Crystal & Space group & Theory & E_f [eV atom⁻¹] \\
\hline
Re₉Ir₃RuRhW & I4/mmm & ML-DFT (r2SCAN) & -0.12 \\
Y₂Au₂Ga₃ & C2/m & ML-DFT (r2SCAN) & -0.73 \\
K16Hg5Te8 & P4/mmm & ML-DFT (r2SCAN) & -0.99 \\
Au3Pd3Al8 & Immm & ML-DFT (r2SCAN) & -0.54 \\
La₈YGa₂Os₂Pt₃Rh₆ & Pmm2 & ML-DFT (r2SCAN) & -0.81 \\
RbNaAgCuTe₂ & P3m1 & ML-HSE06+D3 & -0.65 \\
Ge₈BiTe₅S₁₂ & R3̄m & ML-DFT (r2SCAN) & -0.22 \\
Zn₃BeTe₄ & I4̄2m & ML-DFT (r2SCAN) & -0.54 \\